Task: estimate the ML-r²SCAN and HSE06 result for Ca2Eu4H9Cl3 (space group Cm).
Answer: band center of the strongest IR absorption 738 1/cm

Q: What does ML-r2SCAN give for wurtz-stannite Cu2CdSiS4?
A: The band center of the strongest IR absorption is 494 1/cm.

Q: What does ML-r2SCAN give for potassium lithium yttrium fluoride (KLiYF5) (space group P21/c)?
A: The band center of the strongest IR absorption is 371 1/cm.

Task: estimate the ML-r2SCAN result for Ba2Sr3LiAsO7 (space group P32).
Answer: band center of the strongest IR absorption 356 1/cm

Task: estimate the ML-r²SCAN and HSE06 result for Sr2NiTeO6 (space group I4/m).
Answer: band center of the strongest IR absorption 594 1/cm

Task: estimate the ML-r²SCAN+rVV10 and r²SCAN result for Ca2CdFeBiS6 (space group C2/c).
Answer: band center of the strongest IR absorption 230 1/cm

Task: estimate the ML-r2SCAN result for švenekite (CaH4As2O8).
Answer: band center of the strongest IR absorption 3167 1/cm

Task: estimate the ML-r²SCAN+rVV10 and r²SCAN result for ordered PTe0.5Se1.5 (space group P3m1).
Answer: band center of the strongest IR absorption 158 1/cm

Task: estimate the ML-r2SCAN result for CsB3O5 (space group Cmmm).
Answer: band center of the strongest IR absorption 1112 1/cm

Q: What does ML-r²SCAN+U and PBEsol+U give for MnHfO4 (space group Cmmm)?
A: The band center of the strongest IR absorption is 398 1/cm.

Task: estimate the ML-r2SCAN result for lutetium zinc oxide (Lu2Zn2O5) (space group Pnma).
Answer: band center of the strongest IR absorption 269 1/cm

Task: estimate the ML-r²SCAN+rVV10 and r²SCAN result for Y3Bi2Te7As3Pb2S4 (space group P21/c).
Answer: band center of the strongest IR absorption 193 1/cm

Q: What does ML-r2SCAN give for potassium silver oxide (KAgO2) (space group C2/m)?
A: The band center of the strongest IR absorption is 532 1/cm.

Task: estimate the ML-r2SCAN result for BaTi(AsO4)2 (space group C2/m).
Answer: band center of the strongest IR absorption 714 1/cm

Task: estimate the ML-r2SCAN result for K3MoO3(TaO4) (space group C2/m).
Answer: band center of the strongest IR absorption 762 1/cm

Task: estimate the ML-r²SCAN+rVV10 and r²SCAN result for La4N2Se3 (space group C2/m).
Answer: band center of the strongest IR absorption 397 1/cm